Surrogate-model predictions

Ti6Ge5(010) [Ibam]/Gd2BiO2(001) [I4/mmm] by ML-r2SCAN+rVV10 -> work of separation 2.3 J/m2
SrTl(110) [Pm-3m]/ZrSi2(010) [Cmcm] by ML-r2SCAN+rVV10 -> work of separation 1.9 J/m2
Fd-3m PrMg2(100) on Pm-3m MgAg(100) by ML-r2SCAN+rVV10 -> work of separation 2 J/m2
Ti3AlC(100) [Pm-3m]/Co2FeAl(110) [Fm-3m] by ML-r2SCAN+rVV10 -> work of separation 3.9 J/m2
Cs(110) [Im-3m]/ZrO2(110) [Fm-3m] by ML-r2SCAN+rVV10 (remark: this method failed a lab check: work of separation) -> work of separation 0.5 J/m2
R-3m KLaO2(0001) on P-3m1 CaZn2As2(0001) by ML-r2SCAN+rVV10 -> work of separation 0.4 J/m2
Hf(10-11) [P63/mmc]/PdHg(110) [P4/mmm] by ML-r2SCAN+rVV10 -> work of separation 3.2 J/m2
CdGeAs2(101) [I-42d]/Cu2CdSiTe4(001) [I-42m] by ML-r2SCAN+rVV10 -> work of separation 0.5 J/m2